Ra2NdTaO6 in No. 225 by ML-r2SCAN+U => shear-wave speed cs 2.88 km s⁻¹
Ca2NiO3Cl in No. 129 by ML-r2SCAN+U => shear-wave speed cs 3.42 km s⁻¹
AgMnSe2 in R3m by ML-DFT-r2SCAN => shear-wave speed cs 1.41 km s⁻¹
LaY3Cu8 in I4mm by ML-DFT-r2SCAN => shear-wave speed cs 1.76 km s⁻¹
Mo6Ge2CN in No. 12 by ML-DFT-r2SCAN => shear-wave speed cs 3.41 km s⁻¹
Ba3SiAs4 in Pnma by ML-r2SCAN+rVV10 => shear-wave speed cs 2.10 km s⁻¹
Sr4Au3In in No. 47 by ML-DFT-r2SCAN => shear-wave speed cs 1.59 km s⁻¹
HfScNb2Zn2 in Pnma by ML-DFT-r2SCAN => shear-wave speed cs 2.44 km s⁻¹
Mg3V6Zn2CuTe18 in Cm by ML-r2SCAN+U => shear-wave speed cs 1.67 km s⁻¹
Si8H16N2O6Zn in P21/c by ML-r2SCAN+rVV10 => shear-wave speed cs 2.15 km s⁻¹
LaB2GeSi in I4mm by ML-DFT-r2SCAN => shear-wave speed cs 3.72 km s⁻¹
Zn6GaN in R-3 by ML-DFT-r2SCAN => shear-wave speed cs 2.25 km s⁻¹
InFeCu4Ga2 in No. 123 by ML-DFT-r2SCAN => shear-wave speed cs 2.06 km s⁻¹
Ca2AuZn in No. 11 by ML-DFT-r2SCAN => shear-wave speed cs 1.72 km s⁻¹
Au2ZnIr5As2 in No. 115 by ML-DFT-r2SCAN => shear-wave speed cs 1.82 km s⁻¹
SbZrNbO6 in No. 102 by ML-r2SCAN+U => shear-wave speed cs 3.42 km s⁻¹
Na2CrBr4 in No. 15 by ML-r2SCAN+U => shear-wave speed cs 1.60 km s⁻¹
Mg2IrZn in No. 63 by ML-DFT-r2SCAN => shear-wave speed cs 2.51 km s⁻¹
Ti6V2W in No. 2 by ML-DFT-r2SCAN => shear-wave speed cs 2.74 km s⁻¹
Cr2Ag2Pt in No. 146 by ML-DFT-r2SCAN => shear-wave speed cs 2.10 km s⁻¹
Co4GeB in No. 62 by ML-DFT-r2SCAN => shear-wave speed cs 3.07 km s⁻¹
Al3SiNi12S8 in No. 123 by ML-DFT-r2SCAN => shear-wave speed cs 3.12 km s⁻¹
Ba2CeTiO6 in No. 225 by ML-DFT-r2SCAN => shear-wave speed cs 3.43 km s⁻¹
Co3IrB in No. 127 by ML-DFT-r2SCAN => shear-wave speed cs 2.72 km s⁻¹
Ba3SrCa2S6 in C2/m by ML-r2SCAN+rVV10 => shear-wave speed cs 2.88 km s⁻¹
WMn3Ru4 in No. 47 by ML-DFT-r2SCAN => shear-wave speed cs 3.20 km s⁻¹
YCa3Al7 in No. 220 by ML-DFT-r2SCAN => shear-wave speed cs 3.77 km s⁻¹
Y2Zn3Sn6 in No. 187 by ML-DFT-r2SCAN => shear-wave speed cs 1.98 km s⁻¹
MnGeV4O12 in No. 1 by ML-r2SCAN+U => shear-wave speed cs 3.13 km s⁻¹
Ba3Se2S in No. 164 by ML-r2SCAN+rVV10 => shear-wave speed cs 2.28 km s⁻¹
La2Be30Si3 in P-6 by ML-DFT-r2SCAN => shear-wave speed cs 6.11 km s⁻¹
Sm20Al3B6 in Fm-3m by ML-DFT-r2SCAN => shear-wave speed cs 2.09 km s⁻¹